According to ML-r2SCAN, Tl3Sc4F12 (P4/mbm, No. 127) has a permittivity at 633 nm (ε2) of 0.
According to ML-r2SCAN, Zr2Mn3Cu14Rh5 (Cmcm, No. 63) has a permittivity at 633 nm (ε2) of 26.
According to ML-r2SCAN, YCoPdSnAl (P4/nmm, No. 129) has a permittivity at 633 nm (ε2) of 15.
According to ML-r2SCAN, LaY2ScSi4Ge5 (C222, No. 21) has a permittivity at 633 nm (ε2) of 25.
At the ML-r2SCAN level, Al2Ir2Sn (P4/mbm) shows a permittivity at 633 nm (ε2) of 17.
According to ML-r2SCAN, MgTeSn2 (P4/mmm, No. 123) has a permittivity at 633 nm (ε2) of 27.
At the ML-r2SCAN+rVV10 level, CaLaAu2Sb2 (P6_3/mmc, No. 194) shows a permittivity at 633 nm (ε2) of 17.
At the ML-r2SCAN level, Sc5Al2Ag2Ir4 (Fm-3m, No. 225) shows a permittivity at 633 nm (ε2) of 16.
According to ML-r2SCAN, Ta3VMo8 (Immm, No. 71) has a permittivity at 633 nm (ε2) of 27.
According to ML-r2SCAN, Fe2Ni2Ir (P2/m, No. 10) has a permittivity at 633 nm (ε2) of 30.
According to ML-r2SCAN, NdCo4B (P6/mmm, No. 191) has a permittivity at 633 nm (ε2) of 24.
According to ML-r2SCAN, PtScSn4 (P4/mmm, No. 123) has a permittivity at 633 nm (ε2) of 27.